Estimates, from a fitted model

Table. ML-estimated Debye temperature θ_D [K].
HfNbYb0.02Zr0.98 172
Ti4.32Zr0.68Sn3 342
Ce0.55Gd0.45 144
ZrNb0.97Ta0.03PN3 605
Sr0.9Ca0.1Sn4 178
Dy3Ga2Ni6 313
NbCa2Sn 257
TmSnPd 256
Ir2Rh15O15 356
LaCdBi 194
rhombohedral AgSn2As2 (R-3m) 203
monoclinic Hg(VSe2)2 (C2/m) 201
Ba2FeO6Rh 367
P-3m1 CuTm2Te3.47S0.53 182
YInMn2 290
Dy3Bi6Br5O11 239
KC2P3O13 394
InCu 253
BaAg0.95Cu0.05Bi 174
NiGe3Pt 287
LuMgPd4 266
Ce2Re3Sb5 229
HfTiMoMnZr 294
Li3Cd2O4 444
LiSiNi2 455
LuMgRh4 292
Tb3Se 208
NdSi2Mo2Se 379
YIn2Rh4 288
NdGa2S 294
SBr4 116
GdAl3B 429